## amorphous Ge15.1Hf13.7Al5.5O65.8
ML-r2SCAN results
remark: a learned potential made the glass
static dielectric constant: 11.6